Compound	Space group	Method	Polaron mass for electrons [mₑ]
Ba$_2$Sr$_2$MoPdO$_8$	C222	ML-DFT-r2SCAN	3.40